ML estimates for possibly hypothetical materials (not simulated directly)

[ML-r²SCAN] RhGaIr2 in I4/mmm: interband ε2 (1.5 eV) = 44.2
[ML-r²SCAN] Sc3Fe2Pt in P4/mmm: universal anisotropy index = 0.40
[ML-r²SCAN+U shifted to the HSE06 gap] SrMgVF6 in P-31c, trigonal: refractive index at 589 nm = 1.44
[ML-r²SCAN] PtZnSn in Pnma: cohesive energy = 3.92 eV/atom
[ML-r²SCAN] CaIn11Al in P-6m2, hexagonal: lowest plasmon = 11.3 eV
[ML-r²SCAN] LaRhGa6 in P4/mmm: plasmonic quality −ε1/ε2 at 633 nm = 0.11
[ML-r²SCAN] ScBi(SbO4)2 in Pnnm, orthorhombic, evaluated at temperature T = 300 K: four phonon percent of heat carrying phonons scattering = 6.5
[ML-r²SCAN+rVV10] C16H12CdN6Se4 in P2_1/c, monoclinic: distance to the next valence band = 0.003 eV
[ML-r²SCAN] ThZn15Cu3SbPd5 in P4/mmm, tetragonal: bulk over shear modulus = 2.97
[ML-r²SCAN] Ni3Pt10Au3 in P4/mmm, tetragonal: daylight through a 10 nm film = 20.8 %
[ML-r²SCAN] TbTa4Ge in P6_3/mmc, hexagonal: Young's modulus = 156 GPa
[ML-r²SCAN] CaPt3In in Cmcm, orthorhombic: resistivity times mean free path along worst axis = 26.5 ×10⁻¹⁶ Ω m²
[ML-r²SCAN shifted to the HSE06 gap] La4CrOSe6 in Pmn2_1, orthorhombic: refractive index at 589 nm = 2.84
[ML-r²SCAN] BaAu2B4 in Pnma: density = 9.2 g/cm³
[ML-r²SCAN] La3RhIn in C2/m, monoclinic: states at the Fermi level = 0.76 per eV per atom
[ML-HSE] cadmium metaborate in Fd-3m, cubic: reflectance below the gap = 0.083